Estimates, from a fitted model

Correction: the ML-estimated lattice constant a of tetragonal V4BaNa2O12 (P4/nbm) is 10.78 Å.
Correction: the ML-estimated lattice constant a of hexagonal Rh3DyAl2 (P6/mmm) is 5.973 Å.
Correction: the ML-estimated lattice constant a of hexagonal NdGeIr (P63mc) is 7.75 Å.
Correction: the ML-estimated lattice constant a of cubic PtBiO (P213) is 6.114 Å.